Surrogate-model predictions

SrN2O6(100)/MgSe(100) junction by ML-predicted r2SCAN+rVV10 => W_sep 0.37 J/m²
Co2Al9(001)/PtIn2(110) junction by ML-predicted r2SCAN+rVV10 => W_sep 2.26 J/m²